At the ML-HSE06 level, a substitutional S impurity at the As site (SAs) in tetragonal CdAs2 (No. 98) (remark: further charges may be stable) shows a charge-state transition level (+1/0) referenced to the VBM of 0.94 eV.

At the ML-HSE06 level, a substitutional Gd impurity at the Sr site (GdSr) in rhombohedral Sr3Lu4O9 (No. 146) (remark: further charges may be stable; 4f levels left out) shows a charge-state transition level (+1/0) referenced to the VBM of 4.81 eV.

At the ML-HSE06 level, an O vacancy defect (VO) in triclinic Lu11Y5O24 (No. 1) (remark: further charges may be stable) shows a charge-state transition level (+1/0) referenced to the VBM of 3.97 eV.

At the ML-r2SCAN with HSE06 band edges level, S on the O site (SO) in tetragonal Tb2Ti2O5S2 (No. 139) (remark: further charges may be stable; 4f levels left out) shows a charge-state transition level (+1/0) referenced to the VBM of 0.06 eV.

At the ML-r2SCAN with HSE06 band edges level, a substitutional Zr impurity at the O site (ZrO) in orthorhombic PdS2O7 (No. 63) (remark: further charges may be stable) shows a charge-state transition level (+1/0) referenced to the VBM of 1.53 eV.

According to ML-HSE06, H in an interstitial position (H_i) in monoclinic Ag2P3 (No. 12) (remark: further charges may be stable) has a charge-state transition level (+1/0) referenced to the VBM of 0.96 eV.

At the ML-HSE06 level, a substitutional F impurity at the S site (FS) in rhombohedral P2TeS6 (No. 146) (remark: further charges may be stable) shows a charge-state transition level (+1/0) referenced to the VBM of 1.07 eV.

At the ML-DD-RSH-CAM level, a N vacancy defect (VN) in monoclinic TlAl2N3 (No. 4) (remark: further charges may be stable) shows a charge-state transition level (+1/0) referenced to the VBM of 2.77 eV.